Machine-learning estimates, not calculations

With ML-predicted r²SCAN+rVV10, we obtain for a monoclinic tantalum diantimonide (001)/cubic ceria(111) stack (remark: this method failed a lab check: work of separation) a W_sep of 2.62 J/m2.